Values estimated by a neural network for materials that may not exist.

| compound | space group | functional | result |
|---|---|---|---|
| Sn5H4S2 | I4/mmm | ML-DFT (r2SCAN) | mass density 4.86 g/cm³ |
| barium chromium tantalum oxide Ba2CrTaO6 | Fm-3m | ML-r2SCAN+U | d(log moment)/d(log volume) 0.20 |